We used a machine-learned model to estimate what the named method would give for every value below; these are not calculations or measurements. Some random noise has been added.

The surrogate r²SCAN data give the film-substrate work of separation (including relaxation, with the impurity remaining on the surface where it is more stable) for the Ni(001)/ZrO2(100) (polar orthorhombic hafnia structure) interface after the addition of 1.2e15 nitrogen atoms per square centimetre (remark: not checked against measurements) as 0.2 J/m2.
For the NiSb/Si(001) interface with substitutional antimony on the Si site (remark: an idealized interface), the segregation energy (dopant energy at the best interface site minus that inside the semiconductor) at the surrogate r²SCAN level of theory is -0.7 eV.
If surrogate r²SCAN is used for one lithium atom in an interstitial position at the junction of Y2C (relaxed from COD 1531888) and Si(001) (remark: an idealized interface), the resulting interface segregation energy is -0.70 eV.
We consider a chromium interstitial neighboring carbon substituting for germanium in zinc blende SiGe (ordered alloy phase), for which the surrogate HSE complex binding energy (isolated defects minus complex) for neutral defects is about 0.3 eV.
In the case of the Nb_Si-Mg_Si associate in zincblende Si0.5Ge0.5 (atomically ordered alloy), the complex binding energy for neutral pair from neutral constituents (positive if bound) from surrogate HSE is 1.4 eV.
Surrogate HSE | a H–B defect pair (H<sub>O</sub>–B<sub>i</sub>) in C-type yttria | binding energy (positive if they attract) (between neutral defects) | about 2.7 eV
For the film-substrate work of separation (including relaxation, with the impurity remaining on the surface where it is more stable) for the TiAl(101)/TaB(111) (CrB type) junction incorporating carbon at a coverage of 3/4 ML (remark: this method has passed no lab check, and failed one on pairs that react), the surrogate r²SCAN+rVV10 value is about 4.1 J/m2.
Estimated relaxed separation work for Cu(111) in contact with B-terminated TaB2(0001) (aluminium diboride type) across an interface containing boron impurities at 1.2e15 cm⁻² (remark: this method has passed no lab check, and failed one on pairs that react) (surrogate r²SCAN+rVV10): about 2.15 J/m2.
With surrogate r²SCAN, the interfacial work of separation for Re(0001)/MoO2(-101) (tugarinovite type) with carbon at 0.38 monolayer coverage between film and substrate (remark: not checked against measurements) is about 1.6 J/m2.
In the case of the (Sb_Zn + Sb_Zn) complex in zinc telluride (ZnTe) (F-43m), the pair binding energy (energy released on pairing) for neutral defects from surrogate HSE is 0.94 eV.
System: an overlayer of W(110) on ZrO2(101) (tetragonal zirconia structure) with 7.3 hydrogen atoms per square nanometre at the buried interface (remark: this method failed a lab check: a work of adhesion's change between two substrates); functional: surrogate r²SCAN+rVV10; relaxed work of separation: about 1.23 J/m2.
Based on surrogate HSE, the trapping energy (energy released when the neutral cluster binds one more neutral interstitial) for diamond-cubic Ge containing an extra cobalt atom between lattice sites attached to a cluster of two Mg substituted next to a vacancy is estimated at 1.7 eV.
